Approximate values: calculated results with some random noise added.

When Si interstitial migration in aluminum nitride (net charge +4) (remark: r2SCAN's barrier changed by +0.40 eV from the smaller supercell to the larger, so it may not be converged in the cell's size) is treated with approximate DFT (r2SCAN), the three-dimensional diffusion barrier (upper limit) is 2.8 eV.
Approximate DFT (r2SCAN) | Cr migration by the interstitial mechanism in SiC (P63mc, 4H, charge 0) (remark: At the highest saddle the closed shell isn't the lowest electronic state; If the spin changes on the way, to 2 unpaired electrons, the barrier in r2SCAN in the smaller cell could be as low as 3.01 eV; If the spin changes on the way, to 4 unpaired electrons, the barrier in r2SCAN could be as low as 2.60 eV; If the spin changes on the way, to 4 unpaired electrons, the barrier in HSE06 could be as low as 2.50 eV) | three-dimensional diffusion barrier (upper limit) | about 3.99 eV
For reference, the approximate DFT (r2SCAN) three-dimensional diffusion barrier (upper limit) for La migration by the interstitial mechanism in HfO2 (Pca21, polar orthorhombic, charge +3) (remark: In r2SCAN a form with the displaced host atom further from the guest, or the host further rearranged, lies up to 0.3 eV below the lowest compact form; The r2SCAN search in 96 sites also met a path whose top is at only about 2.9 eV) is 3.6 eV.
Within approximate DFT (r2SCAN), the three-dimensional diffusion barrier (upper limit) for He interstitial migration in WC-type tantalum nitride comes to 2.31 eV.
Checked the approximate DFT (r2SCAN) three-dimensional diffusion barrier (upper limit) for Li migration by the interstitial mechanism in HfO2 (Pca21, polar orthorhombic, charge +1) and got 3.07 eV.
Here the three-dimensional diffusion barrier (upper limit) for vacancy-mediated S diffusion on the O sublattice in wurtzite beryllium oxide (doubly positive) is given by approximate DFT (r2SCAN) as 2.80 eV.
The approximate DFT (r2SCAN) number for the three-dimensional diffusion barrier (upper limit) of vacancy-mediated C diffusion on the O sublattice in zircon-type hafnium silicate (net charge 0) (remark: In r2SCAN a form with the empty site further from the guest, or the host further rearranged, lies up to 0.8 eV below the lowest compact form) is 2.0 eV.
Result for Pt interstitial migration in θ-alumina (net charge 0), approximate DFT (r2SCAN) level, two-dimensional migration barrier ΔE_m in the (2 0 -1) plane (upper limit): about 2.9 eV.
The approximate DFT (r2SCAN) prediction for the three-dimensional diffusion barrier (upper limit) of Ta interstitial migration in ordered ferroelectric HZO (net charge +5) (remark: The r2SCAN search in the smaller supercell gave a path whose top lies 0.3 eV above this path's highest saddle in that same cell; r2SCAN's barrier changed by -0.65 eV from the smaller supercell to the larger, so it may not be converged in the cell's size) is 3.32 eV.
The approximate DFT (r2SCAN) functional places the three-dimensional diffusion barrier (upper limit) for Al interstitial migration in orthorhombic disilicon dinitride oxide (triply positive) at 3.34 eV.
Approximate DFT (r2SCAN) | Ar migration by the interstitial mechanism in Al2O3 (C2/m, θ-phase, charge 0) | three-dimensional diffusion barrier (upper limit) | 2.91 eV
We consider Cu migration by the interstitial mechanism in HfZrO4 (Pc, ordered ferroelectric, charge +2, unpaired electrons: 1), for which the approximate DFT (r2SCAN) three-dimensional diffusion barrier (upper limit) is 3.80 eV.
Here the three-dimensional diffusion barrier (upper limit) for Zr interstitial migration in rutile titanium dioxide (net charge +4) (remark: In r2SCAN a form with the displaced host atom further from the guest, or the host further rearranged, lies up to 0.5 eV below the lowest compact form) is given by approximate DFT (r2SCAN) as 1.4 eV.
Entry for vacancy-mediated S diffusion on the O sublattice in tetragonal tin monoxide (net charge 0) (remark: The lowest form's or the saddle's largest moves, in the smaller cell and then in HSE06, add up to over 0.8 Å, so HSE06's value is less sure): approximate DFT (r2SCAN) three-dimensional diffusion barrier (upper limit) = about 2.97 eV.
For vacancy-mediated C diffusion on the O sublattice in monoclinic hafnium oxide (net charge 0), the three-dimensional diffusion barrier (upper limit) at the approximate DFT (r2SCAN) level of theory is 2.81 eV.
